Within ML-r2SCAN+rVV10, monoclinic CsYB₂N₂ (C2) is found to have a ρ_calc of 3.84 g cm⁻³.
orthorhombic Pt₄MgSb₃ (Cmcm) was studied in ML-r2SCAN+rVV10, where its ρ_calc equals 12.5 g cm⁻³.